Estimates, from a fitted model

# ML-estimated Debye temperature [kelvin]
Zr4Cd3: 260
TiSnTe₃: 171
Nb₀.₈Ni₀.₉₉Co₀.₀₁Sb: 316
B7Rh3: 598
W₄Ga₂₀Te: 258
RbCu₂S₃ (Cmcm): 232
In₀.₈₉Ni₀.₁₁TaO₄: 447
Ag2ZnRhC4: 272
NiPt₄: 272
Cs₂CuSb₂Zn: 162
AuVSn: 227
SeNbZr: 324
KTm(WS₄)₂: 185
Ba₂Y₀.₉₄Nb₀.₀₆Cu₃O₆.₈₅: 398
Ir0.9Rh0.1: 411
Ti₀.₉₅Ta₀.₀₅: 355
Pr₃FeO: 206
SrNi2As1.3P0.7: 270
Ir₀.₅₂₂Ge₀.₀₅₈Rh₀.₃₆Se₂: 253
YbNi₀.₁₃₆Fe₀.₅₄₄Ge₃.₁₃: 284
NdMg₂Mn₉: 357
CoCuSi: 453
V₃PdSe₆: 213
NbOS: 348